Estimated by a model fitted to DFT

{"compound": "beta-Ga₂O₃", "system": "F substitutional on O next to a Na interstitial defect", "method": "surrogate hybrid DFT (HSE06)", "remark": "shallow levels aren't counted", "(0/2+) level relative to the valence band maximum [eV]": 4.16}
{"compound": "4H-SiC", "space_group": "P6₃mc, no. 186", "system": "S substitutional on C next to a Sb substitutional on C", "method": "surrogate hybrid DFT (HSE06)", "remark": "shallow levels aren't counted", "(0/+) level relative to the valence band maximum [eV]": 3.12}
{"compound": "α-quartz SiO₂", "system": "Zn substitutional on Si next to an O self-interstitial", "method": "estimated hybrid DFT (HSE06)", "remark": "shallow levels aren't counted", "(−/0) level relative to the valence band maximum [eV]": 2.07}
{"compound": "Si", "system": "substitutional Ag dopant next to a substitutional N dopant", "method": "ML-estimated hybrid DFT (HSE06)", "remark": "shallow levels aren't counted", "(0/+) level relative to the valence band maximum [eV]": 0.19}
{"compound": "β-Si₃N₄", "system": "C substitutional on N next to a C substitutional on Si", "method": "ML-hybrid DFT (HSE06)", "remark": "shallow levels aren't counted", "(2+/3+) level relative to the valence band maximum [eV]": 0.05}
{"compound": "α-Al2O3", "space_group": "R-3c", "system": "Ge on Al's site next to Sn on Al's site", "method": "ML-predicted hybrid DFT (HSE06)", "remark": "shallow levels aren't counted", "(0/2+) level relative to the valence band maximum [eV]": 4.99}
{"compound": "GaAs", "system": "F substitutional on As next to a Sc substitutional on Ga", "method": "estimated hybrid DFT (HSE06)", "remark": "shallow levels aren't counted", "(0/2+) level relative to the valence band maximum [eV]": 0.64}
{"compound": "cubic BN", "system": "As substitutional on B next to a Ta substitutional on B", "method": "surrogate hybrid DFT (HSE06)", "remark": "shallow levels aren't counted", "(0/+) level relative to the valence band maximum [eV]": 4}
{"compound": "HfO2", "space_group": "Pca21", "system": "Cu on Hf's site next to Nb on Hf's site", "method": "ML-hybrid DFT (HSE06)", "remark": "shallow levels aren't counted", "(2−/−) level relative to the valence band maximum [eV]": 2.66}
{"compound": "AlN", "system": "B substitutional on Al next to a Se substitutional on N", "method": "estimated hybrid DFT (HSE06)", "remark": "shallow levels aren't counted", "(0/+) level relative to the valence band maximum [eV]": 5.13}
{"compound": "rhombohedral LaAlO₃", "system": "Si substitutional on La next to a Ti substitutional on La", "method": "estimated hybrid DFT (HSE06)", "remark": "shallow levels aren't counted", "(2−/0) level relative to the valence band maximum [eV]": 4.7}
{"compound": "monoclinic ZrO₂", "system": "O-site vacancy next to a vanadium interstitial defect", "method": "surrogate hybrid DFT (HSE06)", "remark": "shallow levels aren't counted", "(3+/4+) level relative to the valence band maximum [eV]": 2.54}
{"compound": "diamond (C)", "system": "substitutional Ge dopant next to an O interstitial defect", "method": "ML-hybrid DFT (HSE06)", "remark": "shallow levels aren't counted", "(2−/0) level relative to the valence band maximum [eV]": 3.91}
{"compound": "MgO", "space_group": "Fm-3m", "system": "P on Mg's site next to Zr on Mg's site", "method": "ML-estimated hybrid DFT (HSE06)", "remark": "shallow levels aren't counted", "(2+/3+) level relative to the valence band maximum [eV]": 4.16}
{"compound": "zircon-type ZrSiO₄", "system": "Re substitutional on Si next to a Zr-site vacancy", "method": "estimated hybrid DFT (HSE06)", "remark": "shallow levels aren't counted", "(2+/3+) level relative to the valence band maximum [eV]": 0.3}
{"compound": "2H-WSe₂", "system": "B substitutional on W next to a Mg substitutional on W", "method": "surrogate hybrid DFT (HSE06)", "remark": "shallow levels aren't counted", "(3−/2−) level relative to the valence band maximum [eV]": 1.2}
{"compound": "GaN", "system": "C substitutional on Ga next to a Na substitutional on Ga", "method": "estimated hybrid DFT (HSE06)", "remark": "shallow levels aren't counted", "(+/2+) level relative to the valence band maximum [eV]": 0.02}
{"compound": "2H-WS₂", "system": "Li interstitial defect next to a W self-interstitial", "method": "ML-estimated hybrid DFT (HSE06)", "remark": "shallow levels aren't counted", "(0/+) level relative to the valence band maximum [eV]": 0.85}
{"compound": "rutile SnO2", "space_group": "P42/mnm", "system": "C on O's site next to Cl on O's site", "method": "ML-predicted hybrid DFT (HSE06)", "remark": "shallow levels aren't counted", "(0/3+) level relative to the valence band maximum [eV]": 2.21}
{"compound": "HfSiO₄", "space_group": "I4₁/amd, no. 141", "system": "Mg substitutional on Hf next to a Ti substitutional on Hf", "method": "ML-hybrid DFT (HSE06)", "remark": "shallow levels aren't counted", "(3−/2−) level relative to the valence band maximum [eV]": 4.56}
{"compound": "ceria (CeO2)", "space_group": "Fm-3m", "system": "Hf on Ce's site next to interstitial Fe", "method": "estimated hybrid DFT (HSE06)", "remark": "shallow levels aren't counted", "(3+/4+) level relative to the valence band maximum [eV]": 0.95}
{"compound": "GaSb", "system": "H interstitial defect next to a Li interstitial defect", "method": "ML-estimated hybrid DFT (HSE06)", "remark": "shallow levels aren't counted", "(0/2+) level relative to the valence band maximum [eV]": 0.1}
{"compound": "zinc-blende SiGe", "space_group": "F-43m", "system": "H on Si's site next to interstitial O, an ordered alloy", "method": "surrogate hybrid DFT (HSE06)", "remark": "shallow levels aren't counted", "(2−/−) level relative to the valence band maximum [eV]": 0.71}
{"compound": "wurtzite BeO", "space_group": "P6₃mc, no. 186", "system": "Hf substitutional on Be next to a Ni interstitial defect", "method": "ML-predicted hybrid DFT (HSE06)", "remark": "shallow levels aren't counted", "(+/2+) level relative to the valence band maximum [eV]": 6}
{"compound": "cubic Y2O3", "space_group": "Ia-3", "system": "Sn on Y's site next to Y on O's site", "method": "ML-estimated hybrid DFT (HSE06)", "remark": "shallow levels aren't counted", "(0/2+) level relative to the valence band maximum [eV]": 3.48}